Estimates for ideal, clean interfaces

When tetragonal NbGa3(101) on cubic CuI(110) is calculated with ML-r2SCAN+rVV10 (remark: this method failed a lab check: work of separation), the work per unit area to separate the interface into two free surfaces is 1.11 J/m^2.
When P4/mmm MnPd(110) on Pnma ZrGe(001) is calculated with ML-r2SCAN+rVV10, the work per unit area to separate the interface into two free surfaces is 2.94 J/m^2.
When hexagonal MoP(0001) on cubic PbTe(100) is calculated with ML-r2SCAN+rVV10 (remark: this method failed a lab check: work of separation), the work per unit area to separate the interface into two free surfaces is 2.7 J/m^2.
We ran ML-r2SCAN+rVV10 on cubic YIr2(111) on cubic ZrN(100) and found that its work per unit area to separate the interface into two free surfaces is 2.67 J/m^2.
When cubic LaRu2(111) on tetragonal RuO2(101) is calculated with ML-r2SCAN+rVV10, the work per unit area to separate the interface into two free surfaces is 3.16 J/m^2.
We ran ML-r2SCAN+rVV10 on tetragonal V3B2(201) on orthorhombic Hf3AlN(001) and found that its work per unit area to separate the interface into two free surfaces is 3.98 J/m^2.
When Ir(111) on GeO2(110) (rutile structure) is calculated with ML-r2SCAN+rVV10 (remark: this method failed a lab check: a work of adhesion's change between two substrates), the reversible work per unit area to separate the interface into two free surfaces is 1.25 J/m^2.
We ran ML-r2SCAN+rVV10 on trigonal ZrS2(0001) on hexagonal Zr2N2S(0001) and found that its work per unit area to separate the interface into two free surfaces is 0.67 J/m^2.
We ran ML-r2SCAN+rVV10 on cubic Au(110) on orthorhombic CsPbBr3(010) (remark: this method failed a lab check: work of separation) and found that its work per unit area to separate the interface into two free surfaces is 0.73 J/m^2.
We ran ML-r2SCAN+rVV10 on rhombohedral KHoS2(0001) on cubic ZnAl2S4(111) and found that its work per unit area to separate the interface into two free surfaces is 0.96 J/m^2.
When Pnma CoB(210) on P4/mmm CoPt(001) is calculated with ML-r2SCAN+rVV10, the work per unit area to separate the interface into two free surfaces is 4.34 J/m^2.
When Fm-3m HfO2(111) on Fd-3m C(100) is calculated with ML-r2SCAN+rVV10, the work per unit area to separate the interface into two free surfaces is 2.31 J/m^2.
We ran ML-r2SCAN+rVV10 on orthorhombic FeAl3Si2(100) on tetragonal La2O2Te(103) (remark: this method failed a lab check: work of separation) and found that its work per unit area to separate the interface into two free surfaces is 1.09 J/m^2.
We ran ML-r2SCAN+rVV10 on hexagonal WC(10-10) on trigonal PtTe2(0001) and found that its work per unit area to separate the interface into two free surfaces is 1.04 J/m^2.
When cubic LaMg(110) on cubic NiSi2(110) is calculated with ML-r2SCAN+rVV10, the work per unit area to separate the interface into two free surfaces is 3.05 J/m^2.
We ran ML-r2SCAN+rVV10 on orthorhombic Ni2Ge(100) on orthorhombic BaZnOS(011) (remark: this method failed a lab check: work of separation) and found that its work per unit area to separate the interface into two free surfaces is 1.29 J/m^2.
We ran ML-r2SCAN+rVV10 on cubic NbIr3(100) on hexagonal Ta3AlC2(0001) and found that its work per unit area to separate the interface into two free surfaces is 6.81 J/m^2.
We ran ML-r2SCAN+rVV10 on cubic TmTl(111) on W(111) [Im-3m] and found that its work per unit area to separate the interface into two free surfaces is 3.14 J/m^2.
When cubic Fe(111) on cubic Pd(100) is calculated with ML-r2SCAN+rVV10, the work per unit area to separate the interface into two free surfaces is 3.95 J/m^2.
We ran ML-r2SCAN+rVV10 on R-3m Sb2Te2Se(0001) on F-43m ZnTe(111)A and found that its work per unit area to separate the interface into two free surfaces is 0.32 J/m^2.
We ran ML-r2SCAN+rVV10 on tetragonal CoSn2(110) on cubic NdHg(111) and found that its work per unit area to separate the interface into two free surfaces is 2.61 J/m^2.
When I4/m Ti5Se4(110) on I4/mmm Sr4P2O(001) is calculated with ML-r2SCAN+rVV10 (remark: this method failed a lab check: work of separation), the work per unit area to separate the interface into two free surfaces is 0.73 J/m^2.
When I4/mmm TaNi2(110) on P6/mmm VB2(10-11) is calculated with ML-r2SCAN+rVV10, the work per unit area to separate the interface into two free surfaces is 4.24 J/m^2.
We ran ML-r2SCAN+rVV10 on cubic YIr2(110) on cubic CoSi(100) and found that its work per unit area to separate the interface into two free surfaces is 4.27 J/m^2.